Learned estimates of DFT results for materials that may not exist (not calculations).

orthorhombic AgCrZrS4 in No. 74
functional: ML-r²SCAN
average electron effective mass: 0.53 m_0

monoclinic K2BaNa6Sc2F16 in No. 4
functional: ML-r²SCAN
average electron effective mass: 1.67 m_0